## Cs1 La1 Se3 Zn1 in Cmcm, No. 63, (0 1 0) face
ML-r²SCAN results
ionisation energy: 3.5 eV

## Sc2O3 in R-3c, (01-12) surface
ML-r²SCAN results
ionisation energy: 5.7 eV

## Hf1 N2 Zn1 in C2/m, No. 12, (1 1 1) face
ML-r²SCAN results
ionisation energy: 4.6 eV

## KTaO2(TeO4)·H2O in P21/c, No. 14, (1 0 0) face
ML-r²SCAN results
ionisation energy: 6.2 eV

## Sr5Ge3O11 in R3, (10-14) surface
ML-r²SCAN+rVV10 results
ionisation energy: 4.9 eV

## Li2 Mn1 O3 in C2/c, No. 15, (1 3 -3) face
ML-r²SCAN results
ionisation energy: 5.3 eV

## Fe17 O18 in P-1, No. 2, (1 0 0) face
ML-r²SCAN+U+rVV10 results
ionisation energy: 4.3 eV

## Ag1 As1 In2 S2 in Cc, No. 9, (0 1 0) face
ML-r²SCAN+rVV10 results
ionisation energy: 5.6 eV

## Cs3AuO in P63/mmc, (10-10) surface
ML-r²SCAN+rVV10 results
ionisation energy: 3.1 eV

## KMnZn14S16 in P-4m2, (112) surface
ML-r²SCAN results
ionisation energy: 5.4 eV

## O4 Rb1 Re1 in Pbcn, No. 60, (1 1 0) face
ML-r²SCAN+rVV10 results
ionisation energy: 7.6 eV

## Li1 S3 Sr1 Y1 in Pnma, No. 62, (1 0 1) face
ML-r²SCAN results
ionisation energy: 5.4 eV

## As1 Sb3 Te6 in P21/m, No. 11, (1 0 -1) face
ML-r²SCAN results
ionisation energy: 4.7 eV

## Ca1 F5 Mn1 in P21/c, No. 14, (1 0 -2) face
ML-r²SCAN+U results
ionisation energy: 7.1 eV

## In1 Li1 Te4 Zn2 in I-42m, No. 121, (1 0 2) face
ML-r²SCAN results
ionisation energy: 5.5 eV

## As1 In1 K2 Te1 in Ima2, No. 46, (0 1 0) face
ML-r²SCAN+rVV10 results
ionisation energy: 3.2 eV

## Al4 Be1 Se7 in P21, No. 4, (1 0 -2) face
ML-r²SCAN results
ionisation energy: 6.2 eV

## orthorhombic LaTaO4, (0 1 0) face
ML-r²SCAN results
ionisation energy: 6.5 eV

## Cs3 Mo1 N3 in C2/m, No. 12, (0 0 1) face
ML-r²SCAN results
ionisation energy: 1.8 eV

## Br4 K2 Mg1 in P3m1, No. 156, (02-21) face
ML-r²SCAN+rVV10 results
ionisation energy: 6.2 eV

## La4 N2 S1 Te2 in C2/m, No. 12, (3 1 -2) face
ML-r²SCAN+rVV10 results
ionisation energy: 4.1 eV

## K2TiSi3O9 in P63/m, (10-10) surface
ML-r²SCAN results
ionisation energy: 6.4 eV

## Br1 Cl5 Rb2 in P21/m, No. 11, (0 1 0) face
ML-r²SCAN+rVV10 results
ionisation energy: 6.7 eV

## O6 Te1 Zn3 in C2, No. 5, (1 0 -1) face
ML-r²SCAN results
ionisation energy: 6.7 eV